ML estimates for known or invented materials:

ML-r²SCAN+rVV10 gives NdBO$_{3}$ (100) (Pnma) covered by CaSnF$_{6}$ (01$\bar{1}$2) (R$\bar{3}$) (remark: this method failed a lab check) a separation work of 1.1 J/m².
ML-r²SCAN+rVV10 predicts that BiO$_{2}$ (100) (C2/c) covered by ZrTe$_{2}$ (0001) (P$\bar{3}$m1) (remark: this method failed a lab check) has a separation work of 0.3 J/m².
ML-r²SCAN+rVV10 predicts that Rb$_{2}$Se$_{3}$ (010) (Cmc2$_{1}$) covered by ZnSe (110) (F$\bar{4}$3m) (remark: this method failed a lab check) has a separation work of 0.4 J/m².
ML-r²SCAN+rVV10 gives V$_{6}$C$_{5}$ (0001) (P3$_{1}$12) covered by BaF$_{2}$ (110) (Fm$\bar{3}$m) (remark: this method failed a lab check) a separation work of 0.8 J/m².
ML-r²SCAN+rVV10 gives Fd-3m YRh2(100) on Fm-3m Rh(100) (remark: this method failed a lab check) a separation work of 4.5 J/m².
ML-r²SCAN+rVV10 predicts that Hf$_{2}$Ge (101) (I4/mcm) covered by ZrC (100) (Fm$\bar{3}$m) (remark: this method failed a lab check) has a separation work of 2.7 J/m².
ML-r²SCAN+rVV10 gives CaPtO$_{3}$ (010) (Cmcm) covered by PrMg$_{2}$ (100) (Fd$\bar{3}$m) (remark: this method failed a lab check) a separation work of 5.7 J/m².
ML-r²SCAN+rVV10 gives P-4m2 InGaP2(112) [zincblende (110)] on I-42d MgSiAs2(001) (remark: this method failed a lab check) a separation work of 1.3 J/m².
ML-r²SCAN+rVV10 predicts that P63/mmc BN(0001) on Fm-3m ZrO2(110) (remark: this method failed a lab check) has a separation work of 0.5 J/m².
ML-r²SCAN+rVV10 gives AlN (11$\bar{2}$0) (P6$_{3}$mc) covered by NdPt$_{2}$ (100) (Fd$\bar{3}$m) (remark: this method failed a lab check) a separation work of 2.2 J/m².
ML-r²SCAN+rVV10 predicts that ZrSi$_{2}$ (010) (Cmcm) covered by SrSn (010) (Cmcm) (remark: this method failed a lab check) has a separation work of 1.7 J/m².
ML-r²SCAN+rVV10 gives BaSnO$_{3}$ (110) (Pm$\bar{3}$m) covered by BN (0001) (P6$_{3}$/mmc) (remark: this method failed a lab check) a separation work of 0.4 J/m².